{"formula": "In8H15C12N25", "sg": "#1", "xc": "ML-r²SCAN+rVV10", "remark": "without LO-TO splitting", "ω_max(Γ) [1/cm]": 3568}
{"formula": "Ba3SrCa12", "sg": "P4/mmm", "xc": "ML-DFT-r2SCAN", "shear modulus of elasticity [GPa]": 7.5}